{"formula": "bilayer ScPS4", "xc": "ML-r2SCAN+rVV10", "remark": "this method failed a lab check", "work of separation [J/m²]": 0.229}
{"formula": "Fe2Mo2Ti5C6 (0001) surface", "sg": "P-3m1, #164", "xc": "an ML model of the study of adsorption in HSE06+D4 (starting from r2SCAN's structures)", "adsorption energy of H by HSE06+D4 [eV]": -0.61}
{"formula": "Hf2LuO5I", "sg": "P21/c, #14", "case": "W_Lu center, at the allowed chemical potentials that minimize its formation energy", "xc": "ML-r2SCAN with HSE06 band edges", "remark": "further charges may be stable", "formation energy with Fermi level in mid gap [eV]": 1.91}
{"formula": "NaMn8P5", "sg": "Pmmn", "case": "(101) surface", "xc": "ML-RPBE", "adsorption energy of H by RPBE [eV]": -0.57}
{"formula": "ZnSr4O5 (31-2) surface", "sg": "C2/m, #12", "xc": "ML-r2SCAN+rVV10", "surface energy [J/m2]": 0.71}
{"formula": "Er2ZnS4", "sg": "Pnma", "case": "Si on S's site", "xc": "an ML model of the study of a defect (r2SCAN, against HSE06's band edges)", "remark": "further charges may be stable", "defect's formation energy in mid-gap, under the growth that favours it [eV]": 3.35}
{"formula": "Sn15Ta2Sb3Se15S6 (010) surface", "sg": "P2/m, #10", "xc": "ML-r2SCAN meta-GGA", "work function [eV]": 4.27}
{"formula": "Ag2VO2(AsO4)", "sg": "P-1", "case": "Mo on As's site", "xc": "ML-HSE06 hybrid DFT", "remark": "further charges may be stable", "transition level above valence band (0/-1) [eV]": 2.72}